Fe₂Ho(CO₃)F₃ [Pbca, No. 61]
functional: ML-r2SCAN meta-GGA
E_form: -2.51 eV/atom

a-Hf₀.₆Ga₀.₄O₁.₈/1L WSe₂ interface
functional: ML-r2SCAN with hybrid band edges
remark: a learned potential made the glass; this method failed a lab check
electron tunneling barrier: 0.91 eV